Predictions of a model fitted to DFT for known or invented materials:

ML-DFT (r2SCAN) predicts that YPdIn4 [Cmcm] has a bulk modulus B of 75 GPa. ML-r²SCAN+U gives MgMnGa2O6 [R3] a bulk modulus B of 206 GPa. ML-r²SCAN+rVV10 predicts that monoclinic GaCdCuS3 [Cc, monoclinic] has a bulk modulus B of 78 GPa. ML-r²SCAN+U gives triclinic SrCo2P2O8 [P-1, triclinic] a bulk modulus B of 67 GPa.